Machine-learning estimates, not calculations

formula  case  theory  remark  result
C  interstitial I atom in the +1 charge state, diamond-cubic  surrogate r2SCAN  -  migration barrier 6.11 eV
α-Al2O3  Nb-on-Al substitution as a nearest neighbour of substitutional Cl on the O site  estimated HSE06  shallow levels aren't counted  -1/-2 thermodynamic level (from VBM) 7.88 eV